Q: What does ML-DFT-r2SCAN give for the (311) facet of orthorhombic Ca3Fe2 (Amm2)?
A: The work function is 2.80 eV.

Task: estimate the ML-r2SCAN with HSE06 band edges result for the Ru2P/ZnS (001) interface (remark: this method failed a lab check).
Answer: electron barrier 1.42 eV

Task: estimate the ML-DFT-r2SCAN result for a neutral As vacancy in CaNi2As2 (P4/nmm) (As-rich).
Answer: defect formation energy 1.75 eV

Task: estimate the ML-r2SCAN+rVV10 result for amorphous La59In25Ti16 oxide (remark: a learned potential made the glass).
Answer: formation energy -3.25 eV/atom

Q: What does ML-r2SCAN+rVV10 give for triclinic Rb2CoCr4O14·2H2O (P-1)?
A: The bulk modulus is 26.0 GPa.

Task: estimate the ML-DFT-r2SCAN result for the RuGa–a-Al2O3 interface (remark: a learned potential made the glass).
Answer: unrelaxed work of separation 0.87 J/m²

Task: estimate the ML-r2SCAN+rVV10 result for TiAl(101) on Y2Si2O7(110) (thortveitite structure) (remark: this method failed a lab check).
Answer: work of separation 1.25 J/m²

Task: estimate the ML-DFT-r2SCAN result for monoclinic MgCoF5 (C2/c).
Answer: shear modulus 41.2 GPa

Q: What does ML-r2SCAN+rVV10 give for CuAlTe2 (001)/FeAs2 (101) (remark: this method failed a lab check)?
A: The work of separation is 1.29 J/m².

Q: What does ML-DFT-HSE06 give for C on Sb's site in Ba5Sb4 (Cmce) (remark: further charges may be stable)?
A: The transition level above valence band (0/-1) is 0.46 eV.

Q: What does ML-DFT-HSE06 give for orthorhombic CaLi6O11 (Cmc21)?
A: The estimated band gap is 3.59 eV.

Task: estimate the ML-r2SCAN+rVV10 with HSE06 band edges result for Rh(111) on CaF2(110) (fluorite structure).
Answer: electron barrier 4.77 eV